Surrogate-model predictions

P4/nmm CaHCl(001) on P4/nmm LaOCl(001) / ML-predicted r²SCAN+rVV10 / work of separation 0.2 J/m²
titanium carbide (100) [Fm-3m] on V3S (110) [I-42m] / ML-predicted r²SCAN+rVV10 / work of separation 4.2 J/m²
HoHg (100) [Pm-3m] on barium molybdate (001) [I41/a] / ML-predicted r²SCAN+rVV10 (remark: this method failed a lab check: work of separation) / work of separation 2 J/m²
YAg (110) [Pm-3m] on manganese titanate (01-12) [R-3] / ML-predicted r²SCAN+rVV10 (remark: this method failed a lab check: work of separation) / work of separation 2.2 J/m²